compound & symmetry & system & functional & migration barrier Em [eV] \\
\hline
cubic MnGa12 intermetallic & Im-3, cubic & vacancy-mediated Ga self-diffusion, path: the easiest & ML-r2SCAN on a learned potential's paths & 0.35 \\
GaAl7N8 & Cm & N migration by the vacancy mechanism, charge: -3, path: the easiest & ML-r2SCAN on a learned potential's paths & 3.06 \\
cubic Sb3Te & Pm-3n, cubic & vacancy-mediated Sb self-diffusion, path: the easiest & ML-r2SCAN on a learned potential's paths & 0.55 \\
LaY2Rh & Imm2 & Rh migration by the vacancy mechanism, path: the easiest & ML-r2SCAN on a learned potential's paths & 1.41 \\